Properties predicted by machine learning for known or invented materials (not first-principles results).

monoclinic LiTl2US4 (space group P2/m) (300 K) was studied in ML-r²SCAN+rVV10, where its isotopically pure lattice thermal conductivity equals 0.97 W/(m K). Within ML-r²SCAN+U+rVV10, an orthorhombic LaVO3(201) slab is found to have an ionization energy of 3.87 eV. Within ML-r²SCAN, an orthorhombic Ba3Ca2Ag3(001) slab (space group Cmcm) is found to have a surface energy of 0.43 J/m2. a monoclinic ScAl2Sb3(13-3) slab (space group Cc) was studied in ML-r²SCAN+rVV10, where its surface energy equals 0.71 J/m2.